{"compound": "monoclinic Hg2PtRuO6", "space_group": "C2/m", "method": "ML-DFT-r2SCAN", "bulk modulus [GPa]": 126}
{"compound": "Ca3Rh2In3", "space_group": "P-62m", "method": "ML-DFT-r2SCAN", "bulk modulus [GPa]": 58}